Estimates, from a fitted model

Columns: ML-estimated volume per atom V₀ [Å³]; ML-estimated formation enthalpy [eV/atom]
SmNa2Th2Se7: 28 -1.83
SrVCoU2O9 (Pbca): 13.5 -3.00
UTe2GeO8: 14.8 -1.94
Ca2Am3Se3I7: 36 -1.77
Rb2U2W2O13: 17.2 -2.71
K2UCl6 (potassium uranium chloride): 30 -2.24
KUCrHO7 (Pbca): 15.3 -2.32
AcVO<sub>4</sub>: 14.8 -3.22